Estimates, from a fitted model

Columns: ML-estimated formation enthalpy [eV/atom]; ML-estimated bulk modulus K [GPa]; ML-estimated Vickers hardness [GPa]
Pd₈Ga | -0.22 186 1.85
Pd₂CuRb | -0.08 52 2.24
Ir₃Tl | 0.20 218 4.34
NbAl₀.₆₉Cu₁.₃₁ | -0.26 161 8.8
NbYbTe₄ | -0.84 38.8 1.96
YF | -2.86 76 4.43
AgKS | -0.79 32.6 0.53
Ta₂O | -1.38 271 10.5
Hg₅Ag₂Ga₁₂Te₁₆Se₈ | -0.44 38.3 1.62
ZnAsO₅H₃ | -1.38 44.2 2.61
TiSO₄ | -2.23 34.5 4.59
Pb2IBr | -0.59 23.0 0.462
MnGeIr₂ | -0.36 240 6.2
SiMo₂H₄O₁₀ | -1.82 33.6 3.60
Pt₉AlSc₂ | -0.91 219 4.31
Co₁₀.₉Mo₂.₁ | -0.01 219 4.50